Learned estimates of DFT results for materials that may not exist (not calculations):

With ML-r²SCAN, we obtain for Pb0.4Nb0.34Hf0.26O1.77 glass (remark: a learned potential made the glass) a static dielectric constant of 21.8.
Calculations on amorphous N52H20B17Ta11 at 2.367 g/cm³ with ML-r²SCAN (remark: a learned potential made the glass) yield a static dielectric constant of 10.0.
Calculations on BLaOxNy glass (B:La = 83:17, O:N = 81:19) with ML-r²SCAN (remark: a learned potential made the glass) yield a static dielectric constant of 8.0.
Calculations on SiBOxNy glass (Si:B = 89:11, O:N = 48:52) with ML-r²SCAN (remark: a learned potential made the glass) yield a static dielectric constant of 5.98.
With ML-r²SCAN, we obtain for Te0.58Si0.22Pb0.2O1.8 glass (remark: a learned potential made the glass) a static dielectric constant of 17.2.
Calculations on Hf0.61Zr0.28Nb0.06Si0.05O2.03 glass with ML-r²SCAN (remark: a learned potential made the glass) yield a static dielectric constant of 19.9.
With ML-r²SCAN, we obtain for Al0.6Nb0.4O1.9 glass (remark: a learned potential made the glass) a static dielectric constant of 13.7.
Calculations on Ge0.04Se0.44S0.52 glass with ML-r²SCAN (remark: a learned potential made the glass) yield a static dielectric constant of 5.92.
With ML-r²SCAN, we obtain for amorphous In72Ga12Zn10Al6 oxide (remark: a learned potential made the glass) a static dielectric constant of 15.0.
Calculations on Ge0.08As0.46Se0.31S0.15 glass with ML-r²SCAN (remark: a learned potential made the glass) yield a static dielectric constant of 10.4.
Calculations on glassy Y2O3-Nb2O5-TeO2 (molar ratio 39:23.6:37.4) with ML-r²SCAN (remark: a learned potential made the glass) yield a static dielectric constant of 19.8.
With ML-r²SCAN, we obtain for Si0.58B0.2Ca0.14Al0.08O1.72 glass (remark: a learned potential made the glass) a static dielectric constant of 5.24.
With ML-r²SCAN, we obtain for amorphous B57N17Si18O8 at 2.915 g/cm³ (remark: a learned potential made the glass) a static dielectric constant of 15.9.
Calculations on As0.12Sb0.38Se0.5 glass with ML-r²SCAN (remark: a learned potential made the glass) yield a static dielectric constant of 26.1.
With ML-r²SCAN, we obtain for amorphous Sb25S57Se18 (remark: a learned potential made the glass) a static dielectric constant of 15.0.
With ML-r²SCAN, we obtain for Ga0.34Si0.14Se0.14S0.38 glass (remark: a learned potential made the glass) a static dielectric constant of 11.1.